Estimates for ideal, clean interfaces

Calculations on a NbP(001)/PtGe2(010) stack with ML-predicted r²SCAN+rVV10 yield an ideal work of separation of 3.32 J/m^2. With ML-predicted r²SCAN+rVV10, we obtain for Fm-3m TaN(100) on R-3m CaGa2As2(11-20) (remark: this method failed a lab check: work of separation) an ideal work of separation of 1.33 J/m^2. Calculations on a cubic CuI(110)/Sr3GeO(100) stack with ML-predicted r²SCAN+rVV10 yield an ideal work of separation of 0.63 J/m^2. Calculations on a Ti(0001)/AuSn4(001) stack with ML-predicted r²SCAN+rVV10 yield an ideal work of separation of 2.97 J/m^2. With ML-predicted r²SCAN+rVV10, we obtain for a Ta(110)/HfTe2(0001) stack an ideal work of separation of 1.55 J/m^2. With ML-predicted r²SCAN+rVV10, we obtain for Pm-3m LuPd(110) on Fddd TiSi2(111) an ideal work of separation of 2.8 J/m^2. With ML-predicted r²SCAN+rVV10, we obtain for V(110) on B-ended TaB2(0001) (aluminium diboride structure) (remark: this method has passed no lab check, and failed one on pairs that react) an ideal work of separation of 5.68 J/m^2. With ML-predicted r²SCAN+rVV10, we obtain for a SrO(100)/BAs(110) stack an ideal work of separation of 0.48 J/m^2. Calculations on Ga(010) on RhSi(001) (FeSi structure) with ML-predicted r²SCAN+rVV10 (remark: this method has passed no lab check, and failed one on pairs that react) yield an ideal work of separation of 2.16 J/m^2. Calculations on Rh(001) on SiO2(111) (α-cristobalite structure) with ML-predicted r²SCAN+rVV10 (remark: this method failed a lab check: a work of adhesion's change between two substrates) yield an ideal work of separation of 1.03 J/m^2. Calculations on a Nb3Au(100)/LiGa(111) stack with ML-predicted r²SCAN+rVV10 yield an ideal work of separation of 2.25 J/m^2. With ML-predicted r²SCAN+rVV10, we obtain for a Fe(110)/ScAl3(100) stack an ideal work of separation of 3.77 J/m^2.